- melt-quenched amorphous Hf<sub>20.8</sub>W<sub>9.4</sub>O<sub>69.8</sub>: ML-r²SCAN+rVV10 (remark: a learned potential made the glass) mass per unit volume 7.9 g/cc
- melt-quenched amorphous GaGeTeS (atomic ratio Ga:Ge:Te:S = 15:44:16:25): ML-r²SCAN+rVV10 (remark: a learned potential made the glass) mass per unit volume 4.7 g/cc
- melt-quenched amorphous SiTeSe (atomic ratio Si:Te:Se = 4:79:17): ML-r²SCAN+rVV10 (remark: a learned potential made the glass) mass per unit volume 5.4 g/cc
- amorphous Ge19Te39Se42: ML-r²SCAN+rVV10 (remark: a learned potential made the glass) mass per unit volume 4.8 g/cc
- melt-quenched amorphous Si<sub>24.2</sub>Na<sub>7.5</sub>K<sub>5.2</sub>Ge<sub>2.8</sub>O<sub>60.3</sub>: ML-r²SCAN+rVV10 (remark: a learned potential made the glass) mass per unit volume 2.4 g/cc
- melt-quenched amorphous Si<sub>18</sub>Al<sub>14.5</sub>P<sub>2.8</sub>O<sub>64.7</sub>: ML-r²SCAN+rVV10 (remark: a learned potential made the glass) mass per unit volume 2.4 g/cc
- melt-quenched amorphous Y–B–Ca–O–N (40.3 at.% Y, 4.9 at.% B, 3.9 at.% Ca, 9.2 at.% O and 41.7 at.% N): ML-r²SCAN+rVV10 (remark: a learned potential made the glass) mass per unit volume 4.8 g/cc
- melt-quenched amorphous GeAsTe (atomic ratio Ge:As:Te = 12:64:24): ML-r²SCAN+rVV10 (remark: a learned potential made the glass) mass per unit volume 5.1 g/cc
- a-ZrMoNiAl (atomic ratio Zr:Mo:Ni:Al = 38:22:20:20): ML-DFT (r2SCAN) (remark: a learned potential made the glass) mass per unit volume 7.0 g/cc
- amorphous Ta35Ti29Zr24Y12 oxide: ML-r²SCAN+rVV10 (remark: a learned potential made the glass) mass per unit volume 6.1 g/cc
- melt-quenched amorphous Ga<sub>25.7</sub>In<sub>11</sub>Zn<sub>4.1</sub>O<sub>59.2</sub>: ML-r²SCAN+rVV10 (remark: a learned potential made the glass) mass per unit volume 5.8 g/cc
- melt-quenched amorphous Ti<sub>14.9</sub>La<sub>12.8</sub>Ge<sub>7.8</sub>O<sub>64.5</sub>: ML-r²SCAN+rVV10 (remark: a learned potential made the glass) mass per unit volume 5.0 g/cc
- amorphous Sb32Ga10Se48Te10: ML-r²SCAN+rVV10 (remark: a learned potential made the glass) mass per unit volume 5.2 g/cc
- melt-quenched amorphous Zr<sub>21.9</sub>Ti<sub>6.9</sub>Ta<sub>3.9</sub>O<sub>67.3</sub>: ML-r²SCAN+rVV10 (remark: a learned potential made the glass) mass per unit volume 5.6 g/cc
- melt-quenched amorphous Al–Si–O–N (31 at.% Al, 8.2 at.% Si, 56.5 at.% O and 4.3 at.% N): ML-r²SCAN+rVV10 (remark: a learned potential made the glass) mass per unit volume 3.0 g/cc
- amorphous Ge81Si13Zr6 oxide: ML-r²SCAN+rVV10 (remark: a learned potential made the glass) mass per unit volume 3.5 g/cc
- a-FeTaBC (atomic ratio Fe:Ta:B:C = 70:2:22:6): ML-DFT (r2SCAN) (remark: a learned potential made the glass) mass per unit volume 7.5 g/cc
- melt-quenched amorphous Si<sub>22.3</sub>B<sub>6.6</sub>Ti<sub>4.5</sub>Zn<sub>1.4</sub>O<sub>65.1</sub>: ML-r²SCAN+rVV10 (remark: a learned potential made the glass) mass per unit volume 2.4 g/cc
- melt-quenched amorphous Zn<sub>22.5</sub>Ga<sub>14.3</sub>Te<sub>6.5</sub>O<sub>56.8</sub>: ML-r²SCAN+rVV10 (remark: a learned potential made the glass) mass per unit volume 5.4 g/cc
- melt-quenched amorphous Si–Al–Y–O–N (23.4 at.% Si, 10.5 at.% Al, 5.1 at.% Y, 42.7 at.% O and 18.3 at.% N): ML-r²SCAN+rVV10 (remark: a learned potential made the glass) mass per unit volume 3.2 g/cc
- amorphous Al37In22As7Te34: ML-r²SCAN+rVV10 (remark: a learned potential made the glass) mass per unit volume 5.0 g/cc
- melt-quenched amorphous GeTeS (atomic ratio Ge:Te:S = 18:72:10): ML-r²SCAN+rVV10 (remark: a learned potential made the glass) mass per unit volume 5.2 g/cc
- melt-quenched amorphous GeSbSe (atomic ratio Ge:Sb:Se = 20:33:47): ML-r²SCAN+rVV10 (remark: a learned potential made the glass) mass per unit volume 5.2 g/cc
- melt-quenched amorphous BiSbTeSe (atomic ratio Bi:Sb:Te:Se = 13:5:9:73): ML-r²SCAN+rVV10 (remark: a learned potential made the glass) mass per unit volume 5.1 g/cc